{"compound": "MgZnZrAg", "space_group": "P4mm", "method": "ML-DFT-r2SCAN", "mean sound velocity vm [km s⁻¹]": 2.75}
{"compound": "Ti2Cr3Cu5Rh10", "space_group": "P4/mmm", "method": "ML-DFT-r2SCAN", "mean sound velocity vm [km s⁻¹]": 3.31}
{"compound": "Cu3Ni", "space_group": "Pm-3m", "method": "ML-DFT-r2SCAN", "mean sound velocity vm [km s⁻¹]": 2.91}
{"compound": "Sr6La7ScO18", "space_group": "P4/ncc", "method": "ML-DFT-r2SCAN", "mean sound velocity vm [km s⁻¹]": 3.15}
{"compound": "Sr2Ru4ZnSn3", "space_group": "P-4m2", "method": "ML-DFT-r2SCAN", "mean sound velocity vm [km s⁻¹]": 2.30}
{"compound": "NaGaO2 (sodium gallate)", "space_group": "R-3m", "method": "ML-DFT-r2SCAN", "mean sound velocity vm [km s⁻¹]": 4.55}
{"compound": "Ca3Ti4Sn4", "space_group": "I-43m", "method": "ML-DFT-r2SCAN", "mean sound velocity vm [km s⁻¹]": 2.95}
{"compound": "AgCo3Ga2", "space_group": "P4/mmm", "method": "ML-DFT-r2SCAN", "mean sound velocity vm [km s⁻¹]": 2.98}
{"compound": "ordered Sr0.5Ca0.5CuGa", "space_group": "P-3m1", "method": "ML-DFT-r2SCAN", "mean sound velocity vm [km s⁻¹]": 2.15}
{"compound": "MgCN2", "space_group": "P63/mmc", "method": "ML-r2SCAN+rVV10", "mean sound velocity vm [km s⁻¹]": 4.04}
{"compound": "Al6Zn3PtW2", "space_group": "P-3m1", "method": "ML-DFT-r2SCAN", "mean sound velocity vm [km s⁻¹]": 3.32}
{"compound": "HfZnGe2", "space_group": "P4/nmm", "method": "ML-DFT-r2SCAN", "mean sound velocity vm [km s⁻¹]": 3.01}
{"compound": "PtAg8", "space_group": "I4/mmm", "method": "ML-DFT-r2SCAN", "mean sound velocity vm [km s⁻¹]": 1.98}
{"compound": "Cu2AsS3", "space_group": "Imm2", "method": "ML-DFT-r2SCAN", "mean sound velocity vm [km s⁻¹]": 2.69}
{"compound": "Ta3Nb6Ga", "space_group": "I41md", "method": "ML-DFT-r2SCAN", "mean sound velocity vm [km s⁻¹]": 2.29}
{"compound": "C16H12Cl2HgP4O2", "space_group": "P-1", "method": "ML-r2SCAN+rVV10", "mean sound velocity vm [km s⁻¹]": 1.67}